Surrogate-model predictions

P21/m PbTi3O7(001) on P-3m1 BaMg2As2(0001)
functional: ML-estimated r2SCAN+rVV10
work of separation (WoS): 1.07 J/m^2